Estimated by a model fitted to DFT

baddeleyite-type hafnium oxide, Lu-Cr pair (Lu_Hf–Cr_i); ML-estimated HSE06 hybrid DFT (remark: shallow levels aren't counted); (2+/+) double donor level above the valence band 2.4 eV